Estimates, from a fitted model

# ML-estimated energy gap [electronvolts]; ML-estimated melting point [K]
In2Ir4Sn4Sr (I-42m, No. 121) 0.14 1575
HNdO4Ti 3.76 1478
In0.97Ni0.03TaO4 4.67 2049
CsZr0.3W1.7O6 3.45 1341
FeLa4MnO8 (I4/mmm, No. 139) 2.11 1982
Nd3WCl2.91Br0.09O6 3.58 1707
Cs2LiP0.03V0.97O4 3.86 1180
Al2CaN5O2Si2Yb 3.54 2188
ClLa2O9P2 6.80 1603
BaIn2SiS6 3.10 1328
K2O12SiW3 3.63 1227
Zn3.77Cd0.23Se4 2.58 1648
Fe3Sn0.78Bi2.22Se8 0.39 1045
TmV0.4Nb1.6BiO8 3.05 1584
In2GeTe2.55S0.45 0.77 850
Er0.05Y0.95Cu3Te3 0.32 1315
Ba0.4Ca0.6ErAgS3 2.52 1582
Al2BKN2O2 5.10 1673
B5Ba2BrO9 (Pnn2, No. 34) 5.86 1397
Zn0.98Hg0.02Se 2.44 1698
K3WSe3ClO (Pca21) 2.73 835
Na2S4SiSr 4.33 1353
Sr3Si0.8Sn0.2S5 3.29 1664
Tl2HgSnS3.07Te0.93 1.34 847